Machine-learning estimates, not calculations

NbRu(110) on orthorhombic SrZrO$_3$(010) by ML-predicted r2SCAN+rVV10 (remark: this method failed a lab check: work of separation) => work of separation 2.3 J/m²
P-31m Ta2N(10-10) on R-3 ZnSnF6(01-12) by ML-predicted r2SCAN+rVV10 (remark: this method failed a lab check: work of separation) => work of separation 3.1 J/m²
PdHg(111) on LaS(100) by ML-predicted r2SCAN+rVV10 => work of separation 2 J/m²
F-43m ZnTe(111)A on I4/mcm BaTe2(100) by ML-predicted r2SCAN+rVV10 => work of separation 0.6 J/m²
Pm-3m LaPd3(100) on Fm-3m VN(100) by ML-predicted r2SCAN+rVV10 => work of separation 2.4 J/m²
NbRh$_3$(100) on ScB$_{12}$(110) by ML-predicted r2SCAN+rVV10 => work of separation 4.6 J/m²
BaMoO$_3$(111) on NaBiO$_3$(0001) by ML-predicted r2SCAN+rVV10 (remark: this method failed a lab check: work of separation) => work of separation 6.3 J/m²
RuO$_2$(110) on CsN$_3$(100) by ML-predicted r2SCAN+rVV10 (remark: this method failed a lab check: work of separation) => work of separation 0.8 J/m²